Formula; Space group; Case; Functional; Remark; Result
rhombohedral Cu3Ru4; R-3; -; ML-r²SCAN; -; formation energy 0.2 eV per atom
triclinic Cd3HgMg8S12; P1; (01-1) slab, from the bulk band edges; ML-HSE; -; ionization potential 6.9 eV
B5C2; Cc; C and B on each other's sites, charge: 0; ML-r²SCAN; -; energy to exchange two nearby atoms 2.3 eV
Cd8O7S; F-43m; Bi on O's site; an ML model of the study of a defect (r²SCAN, against HSE06's band edges); further charges may be stable; defect's formation energy in mid-gap, under the growth that favours it 1.5 eV
cubic metallic silver; Fm-3m; isolated Ti solute atom; ML-r²SCAN; -; heat of solution from its element 0.6 eV
PbO; P4/nmm; Ga on Pb's site; ML-r²SCAN+rVV10 with HSE06 band edges; further charges may be stable; transition level above valence band (+1/0) 1.2 eV
AgMg(110) on O-ended PdCoO2(0001) (delafossite structure); -; -; ML-r²SCAN+rVV10; this method failed a lab check; work of separation 3.2 J/m²
Ti6AlSn; P-6m2; (0001) surface; ML-r²SCAN+rVV10; -; surface energy 2.0 J/m²
rhombohedral Ge5O31Si6Sr7; R-3m; -; ML-r²SCAN; -; mean electron effective mass 4 electron masses
tetragonal Ag2O3Pb2; I4/mmm; neutral vacant silver site (Va(Ag)), silver chemical potential at its upper limit; ML-r²SCAN; -; formation energy 0.6 eV
non-crystalline TiNbHfOx (Ti:Nb:Hf = 71:15:14); -; -; ML-r²SCAN+rVV10; a learned potential made the glass; formation energy -3.3 eV/atom
non-crystalline Ge–As–Se (24 at.% Ge, 41 at.% As and 35 at.% Se); -; -; ML-r²SCAN+rVV10; a learned potential made the glass; Young's modulus 25 GPa
orthorhombic CaNbSe8TiTl5; P21212; (001) slab; ML-r²SCAN+rVV10; -; ionization potential 5.7 eV
non-crystalline Si-Mg-La-O-N (cation ratio Si:Mg:La = 57:23:20, N/(N+O) = 0.06); -; -; ML-r²SCAN; a learned potential made the glass; formation energy -3.0 eV/atom
monoclinic BiK2LaO4; P2/m; oxygen vacancy (Va(O)) diffusion, ion charge: -2, path: the easiest; ML-r²SCAN on a learned potential's paths; -; migration barrier 0.7 eV
cubic Cl2H12K8Ni3; Pm-3m; temperature: 300; ML-r²SCAN; -; mean lattice thermal conductivity with one isotope of each element at 300 K by the Boltzmann equation in r2SCAN 1.5 W/(m K)
orthorhombic AuSn4(010)/orthorhombic GdGaO3(001) stack; -; -; ML-r²SCAN+rVV10 with HSE06 band edges; "this method failed a lab check; 4f levels left out"; electron barrier 2.3 eV
orthorhombic Ca2SnO4(010)/cubic GaAs(110) interface; -; -; ML-r²SCAN+rVV10 with HSE06 band edges; -; valence offset (film less substrate) -2.9 eV
In4WO5; P4/nmm; (001) surface; ML-r²SCAN; -; adsorption energy of H by r2SCAN 0.2 eV
hexagonal Ni6PbTi9Y3; P63/mmc; -; ML-r²SCAN; -; plasma frequency 1.6 eV
junction between In0.625Ga0.375As0.125P0.875 and In0.5625Al0.3125Ga0.125As on InP(001); -; -; ML-HSE06+SOC; this method failed a lab check; hole barrier from the first layer into the second -0.1 eV
tetragonal Ge2O7Pb2Zn; P42/mnm; -; ML-HSE; -; estimated band gap 4.0 eV
Tb4Zn3Rh; Pmmm; -; ML-r²SCAN; 4f levels left out; estimated band gap 0.0 eV
Cs2Ni3Se4; P63/mmc; -; ML-r²SCAN+rVV10; without LO-TO splitting; highest zone-center phonon frequency 282 cm⁻¹